Estimated by a model fitted to DFT

| Formula | Functional | Remark | W_sep [J m-2] |
|---|---|---|---|
| Ta-ended TaN(0001) (tungsten carbide structure)/Pb(111) interface | surrogate r²SCAN+rVV10 | this method has passed no lab check, and failed one on pairs that react | 2.97 |
| Ga(001)/PbTi3O7(001) | surrogate r²SCAN+rVV10 | this method failed a lab check: work of separation | 0.75 |
| R-3m TlErS2(0001) on P4/nmm BaHI(001) | surrogate r²SCAN+rVV10 | - | 0.14 |
| Pmc21 AlInN2(100) [wurtzite (11-20)] on Fm-3m NaCl(110) | surrogate r²SCAN+rVV10 | - | 0.79 |
| Cu2CdSnS4(001)/GaAs(110) | surrogate r²SCAN+rVV10 | - | 0.45 |
| Ni3Se2(01-12)/CoPt(101) | surrogate r²SCAN+rVV10 | - | 1.82 |
| Cu3Au(111) on V-ended VB2(0001) (aluminium diboride structure) | surrogate r²SCAN+rVV10 | this method has passed no lab check, and failed one on pairs that react | 4.08 |
| Nb3Ge(100)/Ru7B3(10-10) | surrogate r²SCAN+rVV10 | - | 5.29 |
| LaBi(100)/Co2AlSi2(11-20) | surrogate r²SCAN+rVV10 | - | 1.73 |
| TbMg(111)/Ba4Sb2O(101) | surrogate r²SCAN+rVV10 | this method failed a lab check: work of separation | 1.18 |
| YSe(100)/Ti2C(100) | surrogate r²SCAN+rVV10 | - | 1.59 |
| Ir(111)/PrOBr(001) | surrogate r²SCAN+rVV10 | this method failed a lab check: work of separation | 0.51 |
| V3B2(201)/Li2AgSb(110) | surrogate r²SCAN+rVV10 | this method failed a lab check: work of separation | 2.13 |
| RhSi(110)/cubic CuI(110) | surrogate r²SCAN+rVV10 | this method failed a lab check: work of separation | 0.88 |
| CaAg(010)/Ir(110) | surrogate r²SCAN+rVV10 | - | 3 |
| Ru(10-11)/ZnFe2O4(100) | surrogate r²SCAN+rVV10 | this method failed a lab check: work of separation | 2.23 |
| PbSe(110)/TbNiSb(100) | surrogate r²SCAN+rVV10 | - | 1.23 |
| Ti2C(100)/CuRhO2(01-12) | surrogate r²SCAN+rVV10 | this method failed a lab check: work of separation | 4.09 |
| MoSe2(0001)/CaSe(100) | surrogate r²SCAN+rVV10 | - | 0.34 |
| hexagonal YSi2(10-11)/ZrRu(110) | surrogate r²SCAN+rVV10 | - | 3.11 |
| SrCuAs(10-10)/Pr2O2Te(103) | surrogate r²SCAN+rVV10 | - | 0.94 |
| TiSb2(101)/Nb2AlC(0001) | surrogate r²SCAN+rVV10 | - | 3.55 |
| TiGa3(112)/CrSi2(10-10) | surrogate r²SCAN+rVV10 | this method failed a lab check: work of separation | 3.02 |
| F-43m InSb(100) on P42/ncm AuBr(001) | surrogate r²SCAN+rVV10 | - | 0.24 |